Cu0.78Ta0.17P0.05 glass / ML-DFT (r2SCAN) (remark: a learned potential made the glass) / density (d): 10.56 g/cc
amorphous Co65Y20B15 / ML-DFT (r2SCAN) (remark: a learned potential made the glass) / density (d): 6.96 g/cc
amorphous Te0.58Ge0.22Si0.2 / ML-r2SCAN+rVV10 (remark: a learned potential made the glass) / density (d): 4.78 g/cc
amorphous Te0.49In0.25Se0.16Si0.1 / ML-r2SCAN+rVV10 (remark: a learned potential made the glass) / density (d): 5.16 g/cc
amorphous Al52Si30B18 oxynitride with 17% N / ML-r2SCAN+rVV10 (remark: a learned potential made the glass) / density (d): 2.72 g/cc
amorphous Hf0.37Ti0.34Zr0.18Nb0.11O2.06 / ML-r2SCAN+rVV10 (remark: a learned potential made the glass) / density (d): 6.40 g/cc
amorphous Ge29Se43S28 / ML-r2SCAN+rVV10 (remark: a learned potential made the glass) / density (d): 3.52 g/cc
amorphous Y0.75La0.25Ox / ML-r2SCAN+rVV10 (remark: a learned potential made the glass) / density (d): 5.37 g/cc
amorphous Hf51N49 oxide / ML-r2SCAN+rVV10 (remark: a learned potential made the glass) / density (d): 6.45 g/cc
amorphous Si0.89Ta0.11Ox / ML-r2SCAN+rVV10 (remark: a learned potential made the glass) / density (d): 2.80 g/cc
amorphous Bi0.93Sr0.07Ox / ML-r2SCAN+rVV10 (remark: a learned potential made the glass) / density (d): 8.06 g/cc
amorphous Zn56Sb44 oxide / ML-r2SCAN+rVV10 (remark: a learned potential made the glass) / density (d): 5.92 g/cc
amorphous Zr0.63Hf0.33Si0.04Ox / ML-r2SCAN+rVV10 (remark: a learned potential made the glass) / density (d): 6.71 g/cc
amorphous Ti0.68Al0.16W0.16O2.08 / ML-r2SCAN+rVV10 (remark: a learned potential made the glass) / density (d): 4.41 g/cc
amorphous Ti53Sc34Si13 oxide / ML-r2SCAN+rVV10 (remark: a learned potential made the glass) / density (d): 3.67 g/cc
Mo0.64Al0.36 glass / ML-DFT (r2SCAN) (remark: a learned potential made the glass) / density (d): 7.58 g/cc